# Values estimated by a neural network for real and hypothetical materials (not first-principles results)

[ML-r2SCAN+rVV10 with HSE06 band edges] B2 PrHg(111)/orthorhombic SnS(100) interface (remark: this method failed a lab check; 4f levels left out): electron barrier = 0.12 eV
[ML-r2SCAN+rVV10 with HSE06 band edges] face-centered cubic Au(111)/orthorhombic PdS2(001) interface (remark: this method failed a lab check): electron barrier = 0.31 eV
[ML-r2SCAN+rVV10 with HSE06 band edges] antiperovskite Ti3AlC(100)/hexagonal MnTe(0001) interface (remark: this method failed a lab check): electron barrier = 0.66 eV
[ML-r2SCAN+rVV10 with HSE06 band edges] cubic ZrN(100)/rhombohedral AlF3(01-12) interface (remark: this method failed a lab check): electron barrier = 2.16 eV
[ML-r2SCAN+rVV10 with HSE06 band edges] orthorhombic SrSn(010)/rhombohedral B(10-11) interface, fit 2 (remark: this method failed a lab check): electron barrier = 1.56 eV
[ML-r2SCAN+rVV10 with HSE06 band edges] rhombohedral Y2C(0001)/orthorhombic Ca3VN3(001) interface, fit 3 (remark: this method failed a lab check): electron barrier = 0.47 eV
[ML-r2SCAN+rVV10 with HSE06 band edges] orthorhombic CrB(021)/rhombohedral Sb2TeSe2(0001) interface (remark: this method failed a lab check): electron barrier = -0.09 eV
[ML-r2SCAN+rVV10 with HSE06 band edges] body-centered cubic Nb(110)/trigonal BaMg2As2(0001) interface (remark: this method failed a lab check): electron barrier = 0.18 eV
[ML-r2SCAN+rVV10 with HSE06 band edges] α-Th(100)/cubic ZnTe(100) interface, fit 2 (remark: this method failed a lab check): electron barrier = 1.09 eV
[ML-r2SCAN+rVV10 with HSE06 band edges] cubic Ca(100)/trirutile-type Bi2MgO6(101) interface, fit 2 (remark: this method failed a lab check): electron barrier = -0.97 eV
[ML-r2SCAN+rVV10 with HSE06 band edges] cubic Ca(111)/tetragonal Sr2ZnN2(001) interface (remark: this method failed a lab check): electron barrier = 0.35 eV
[ML-r2SCAN+rVV10 with HSE06 band edges] Im-3m Nb(100) on P63/mmc Li3As(0001) (remark: this method failed a lab check): electron barrier = -0.22 eV